1. amorphous 64.9SiO₂-23.6La₂O₃-11.5Al₂O₃ (mol%): ML-HSE06 (remark: a learned potential made the glass) predicted gap with tail states 5.72 eV
2. a-As₂₈Se₆₅S₇: ML-HSE06 (remark: a learned potential made the glass) predicted gap without tail states 2.19 eV
3. a-Sb₂₁Se₇₉: ML-HSE06 (remark: a learned potential made the glass) predicted gap without tail states 1.48 eV
4. amorphous As95La5 oxynitride with 20% N: ML-HSE06 (remark: a learned potential made the glass) predicted gap with tail states 3.47 eV
5. a-Ge₂₈Sb₁₁Pt₅₁Se₁₀: ML-r²SCAN+D3 (remark: a learned potential made the glass) predicted gap without tail states 2.11 eV
6. a-Si₀.₇₂Y₀.₂₈O₀.₉₃N₀.₆₂: ML-r2SCAN (remark: a learned potential made the glass) predicted gap with tail states 3.53 eV
7. a-As₉Se₉₁: ML-r²SCAN+D3 (remark: a learned potential made the glass) predicted gap without tail states 1.63 eV
8. a-Sb₁₅As₁₃S₆₂Se₁₀: ML-r²SCAN+D3 (remark: a learned potential made the glass) predicted gap without tail states 1.62 eV
9. a-As₁₇Ge₁₁Se₄₀Te₃₂: ML-HSE06 (remark: a learned potential made the glass) predicted gap without tail states 1.77 eV
10. amorphous As22Ge9Se47Te22: ML-r²SCAN+D3 (remark: a learned potential made the glass) predicted gap without tail states 1.44 eV
11. amorphous Sb66Se34: ML-HSE06 (remark: a learned potential made the glass) predicted gap without tail states 1.28 eV
12. amorphous 31.4Y₂O₃-42.3SrO-14.6La₂O₃-11.7SiO₂ (mol%): ML-r2SCAN (remark: a learned potential made the glass) predicted gap with tail states 3.74 eV
13. amorphous 57SiO₂-31.3MgO-8.4Al₂O₃-3.4Y₂O₃ (mol%): ML-HSE06 (remark: a learned potential made the glass) predicted gap with tail states 5.54 eV
14. a-Ge₂₈Ga₁₄Te₄₃Se₁₅: ML-HSE06 (remark: a learned potential made the glass) predicted gap without tail states 1.49 eV
15. a-Ga₃₃Si₁₁S₅₆: ML-r²SCAN+D3 (remark: a learned potential made the glass) predicted gap without tail states 2.39 eV
16. a-Si₀.₆₆Al₀.₃₄O₁.₁₃₅N₀.₄₆₃: ML-HSE06 (remark: a learned potential made the glass) predicted gap with tail states 4.70 eV